(010) BaCdOSe surface (space group Cmcm), from the bulk band edges / ML-r2SCAN meta-GGA / ionization potential (IP): 5.82 eV
(01-12) CdRhF6 surface (space group R-3), from the bulk band edges / ML-r2SCAN meta-GGA / ionization potential (IP): 8.11 eV
(110) RaSrSnSe4 surface (space group Ama2), from the bulk band edges / ML-HSE06 hybrid DFT / ionization potential (IP): 6.51 eV
(001) C8H7N3O3 surface (space group Cc), from the bulk band edges / ML-HSE06 hybrid DFT / ionization potential (IP): 6.27 eV
(201) C9H7NO4Zn surface (space group C2/c), from the bulk band edges / ML-HSE06 hybrid DFT / ionization potential (IP): 7.31 eV
(001) ZnAl2O4 surface (space group Pnma), from the bulk band edges / ML-r2SCAN meta-GGA / ionization potential (IP): 7.37 eV
(001) Ag5PS4Cl2 surface (space group C2/m), from the bulk band edges / ML-HSE06 hybrid DFT / ionization potential (IP): 6.68 eV
(10-11) SrCa3(CO3)4 surface (space group R32), from the bulk band edges / ML-HSE06 hybrid DFT / ionization potential (IP): 7.01 eV